According to ML-DFT-r2SCAN, Mg2SiGeN4 (Pmn21) has an electronic permittivity by r2SCAN of 4.41. At the ML-DFT-r2SCAN level, a neutral Mg vacancy defect in KMgTe (Pnma) (Mg-rich) shows a formation energy of -0.09 eV. At the ML-r2SCAN, quasi-harmonic to first order level, Mo₂ZnGa (F4̄3m) shows a mean linear thermal expansion at 300 K by r2SCAN of 9.6 10⁻⁶/K. According to ML-HSE06 on a learned potential's paths, S vacancy hopping in Ba₂TiS₄ (Pnma) (ion charge: -2, path: the easiest) has a migration barrier of 0.65 eV.